Output of a DFT surrogate for possibly hypothetical materials (not simulated directly):

## K$_{2}$HfTe$_{3}$ [P1, #1], potassium vacancy diffusion, ion charge: 3, path: the easiest
ML-r2SCAN+rVV10 on a learned potential's paths results
diffusion barrier: 0.43 eV

## LaScO$_{3}$ [R-3c, #167], oxygen vacancy diffusion, ion charge: -2, path: the easiest
ML-r2SCAN on a learned potential's paths results
diffusion barrier: 0.44 eV